Machine-learning estimates, not calculations

At the ML-HSE06 level, P(As) diffusing via V(As) in charge state +1 in AlAs in F-43m (zinc-blende) shows a migration energy of 2.54 eV.
According to ML-estimated HSE06, one Cr atom in an interstitial position directly beside Re at a site normally held by Al in theta-Al2O3 (remark: shallow levels aren't counted) has a +3/+2 charge-state transition energy above the VBM of 1.65 eV.
At the estimated HSE06 level, the 1NN complex of a vacancy on the Si sublattice with Te substituting for O in α-quartz SiO2 shows a fixed-charge binding energy for Te_O(0) + v_Si(-1) → Te_O–v_Si(-1) of 7.38 eV.
At the ML-HSE06 level, a nearest-neighbor pair of titanium at a germanium site and a Mg_Ge substitution in quartz-type GeO2 (remark: shallow levels aren't counted) shows a +1/0 thermodynamic level (from VBM) of 0.94 eV.
According to ML-estimated HSE06, the C_O-Ta_Sn pair in rutile SnO2 (remark: shallow levels aren't counted) has a E(+7/+5) − E_VBM of 0.85 eV.
At the ML-estimated HSE06 level, B substituting for C and the H_C substitutional defect on neighbouring sites in 3C-SiC (remark: shallow levels aren't counted) shows a -1/-2 ionization level above the VBM of 1.77 eV.
At the surrogate HSE06 level, a single Ti atom replacing In paired with the B-on-In substitution at nearest-neighbour distance in zinc-blende InP in F-43m shows a reaction energy gain for B_In(0) + Ti_In(+1) → B_In–Ti_In(+1) of -0.04 eV.
At the surrogate HSE06 level, a complex of O at an interstitial site and interstitial N at nearest-neighbour separation in monoclinic ZrO2 shows an energy gain upon N_i(+1) + O_i(-2) → N_i–O_i(-1) of 1.21 eV.
At the surrogate r2SCAN level, As_i(+3) in Cu2O (cuprite) shows a migration barrier of 0.94 eV.
According to ML-predicted HSE06, Al on Ga's site next to Cu on Ga's site in wurtzite GaN in P63mc (remark: shallow levels aren't counted) has a thermodynamic charge transition level (0/-1) from the valence band of 0.71 eV.
According to ML-estimated HSE06, scandium at a zinc site next to an extra, interstitial fluorine atom in InGaZnO4 in P2/m (an ordered alloy) (remark: shallow levels aren't counted) has a transition level above valence band (+2/+1) of 0.01 eV.
At the ML-estimated HSE06 level, the W_Si-V_Si complex in zircon-type HfSiO4 (remark: shallow levels aren't counted) shows a transition level above valence band (+1/-2) of 2.44 eV.
At the ML-predicted HSE06 level, the 1NN complex of substitutional Ba on the Hf site with substitutional Sr on the Hf site in monoclinic HfO2 shows a neutral-state association energy of 1.71 eV.
At the ML-HSE06 level, the +1 state of F_i in GaP (zinc-blende) shows a migration barrier of 1.95 eV.
According to estimated HSE06, germanium substituting for scandium next to an In_Sc substitution in cubic Sc2O3 in Ia-3 has a pair binding energy for a Fermi level at mid-gap of 0.12 eV.
According to ML-predicted r2SCAN, Te_i in charge state +2 in TiO2 (rutile) has a migration barrier of 1.27 eV.
According to estimated HSE06, the first-neighbour pair formed by the V_O defect and a single Ni atom replacing Ce in fluorite CeO2 has a binding energy (positive if they attract) (Ni_Ce(-2) + v_O(+2) → Ni_Ce–v_O(0)) of 1.27 eV.
At the estimated HSE06 level, the 1NN complex of one Ba atom in place of a host In atom with an extra O atom between lattice sites in bixbyite In2O3 (remark: shallow levels aren't counted) shows a 0/-1 thermodynamic level below the CBM of 1.02 eV.
According to ML-estimated HSE06, interstitial H next to interstitial Si in beta-Si3N4 in P63/m has an energy released by the reaction H_i(+1) + Si_i(+2) → H_i–Si_i(+3) of -1.28 eV.
At the estimated HSE06 level, the K_Si-Si_i complex in diamond cubic Si in Fd-3m (remark: shallow levels aren't counted) shows a ε(0/-1) − E_V of 0.97 eV.
According to surrogate HSE06, a complex of Cd at a C site and substitutional K on the C sublattice in diamond (remark: shallow levels aren't counted) has a location of ε(+2/+1) above the valence band edge of 0.36 eV.
According to estimated HSE06, a complex of a single Nb atom replacing Y and the Ge-on-Y substitution at nearest-neighbour separation in cubic Y2O3 in Ia-3 (remark: shallow levels aren't counted) has a charge transition level (-1/-2) below the conduction band minimum of 0.69 eV.
At the estimated HSE06 level, a complex of one Cl atom in an interstitial position and the P_Zn substitutional defect at nearest-neighbour separation in wurtzite ZnO (remark: shallow levels aren't counted) shows a E_C − ε(+4/+2) of 1.47 eV.
At the estimated HSE06 level, a complex of Li on the B site and a Mg atom occupying a B site in bulk hexagonal BN shows a binding energy of the pair in charge state -3 of -1.4 eV.
At the ML-r2SCAN level, In atom at an interstitial site in the +1 charge state in LiTaO3 in R3c (rhombohedral) shows an activation energy for migration of 1.18 eV.
At the ML-HSE06 level, a single Cr interstitial and an extra Cu atom between lattice sites side by side in α-SnO in P4/nmm shows a binding energy (positive if they attract) (Cr_i(+2) + Cu_i(+1) → Cr_i–Cu_i(+3)) of -0.12 eV.
At the ML-estimated HSE06 level, Mn replacing a Zr atom beside Al on the Hf site in Hf0.5Zr0.5O2 in hafnia's polar orthorhombic form, with Hf and Zr in alternate (001) planes shows a reaction energy gain for Al_Hf(-1) + Mn_Zr(-1) → Al_Hf–Mn_Zr(-2) of 0.1 eV.
At the ML-estimated HSE06 level, gallium replacing a zinc atom next to an extra, interstitial oxygen atom in zinc-blende ZnSe shows a binding energy with pair and constituents neutral of 0.15 eV.
According to ML-HSE06, the interstitial As atom [-1] in zinc-blende ZnS has a hopping barrier for long-range diffusion of 0.85 eV.
At the ML-predicted HSE06 level, C on La's site next to interstitial Li in A-type La2O3 (remark: shallow levels aren't counted) shows a thermodynamic -3/-4 level above the valence band of 4.11 eV.
According to ML-predicted HSE06, the nearest-neighbour pair of one Al atom in place of a host Zn atom and Mo occupying one Zn site in ZnTe in F-43m (remark: shallow levels aren't counted) has a +1/0 ionization level above the VBM of 1.66 eV.
At the estimated HSE06 level, the Se_O-Si_Be pair in wurtzite BeO in P63mc shows a binding energy for Se_O(0) + Si_Be(+2) → Se_O–Si_Be(+2) of 0.41 eV.